| Crystal | Space group | System | Method | Migration barrier [eV] |
|---|---|---|---|---|
| Sc2S3 | Pnma | Sc migration by the vacancy mechanism, charge: 2, path: the easiest | ML-HSE06 on a learned potential's paths | 1.15 |
| CaBi2O4 | R3m | O migration by the vacancy mechanism, charge: -2, path: the easiest | ML-r2SCAN on a learned potential's paths | 0.57 |
| In2Ga6Sb7P | P-1 | Ga vacancy diffusion, ion charge: 3, path: the easiest | ML-r2SCAN on a learned potential's paths | 1.59 |
| Al2Cd3Ga4SnGe2Sb12 | P-6m2 | Sb migration by the interstitial mechanism, path: the easiest | ML-r2SCAN+rVV10 on a learned potential's paths | 0.41 |
| CaScO(BO3) | Pnma | Ca migration by the vacancy mechanism, charge: 2, path: the easiest | ML-r2SCAN on a learned potential's paths | 1.57 |
| lanthanum dicarbide | I4/mmm | La vacancy diffusion, path: the easiest | ML-r2SCAN on a learned potential's paths | 1.40 |
| Sr2SnO4 | P21/c | Sr migration by the vacancy mechanism, charge: 2, path: the easiest | ML-r2SCAN on a learned potential's paths | 1.54 |
| Li2HgTiS4 | I-42m | Li migration by the interstitial mechanism, charge: 1, path: the easiest | ML-r2SCAN on a learned potential's paths | 0.36 |
| ScCo2CP | Cmcm | C migration by the vacancy mechanism, path: the easiest | ML-r2SCAN on a learned potential's paths | 2.28 |
| Sm3CuSiS7 | P63 | Cu vacancy diffusion, ion charge: 2, path: the easiest | ML-r2SCAN+rVV10 on a learned potential's paths | 0.76 |
| ZrSi2 | P6222 | Si migration by the vacancy mechanism, path: the easiest | ML-r2SCAN on a learned potential's paths | 0.32 |
| Na2Sc9B16 | P-6m2 | B vacancy diffusion, path: the easiest | ML-r2SCAN on a learned potential's paths | 1.82 |
| InGaBi2O6 | P-1 | Ga vacancy diffusion, ion charge: 2, path: the easiest | ML-r2SCAN on a learned potential's paths | 2.37 |
| CsSc6SnTe9 | P-1 | Te migration by the interstitial mechanism, path: the easiest | ML-r2SCAN+rVV10 on a learned potential's paths | 0.57 |
| Ra3Ru2O7 | Ccce | O vacancy diffusion, path: the easiest | ML-r2SCAN on a learned potential's paths | 1.56 |
| Co2Zn2B | P4/mbm | B migration by the vacancy mechanism, path: the easiest | ML-r2SCAN on a learned potential's paths | 1.78 |